Output of a DFT surrogate for real and hypothetical materials (not calculations).

Cl3 Cu2 Fr1 (Cmcm, no. 63); ML-HSE06; estimated band gap: 3.4 eV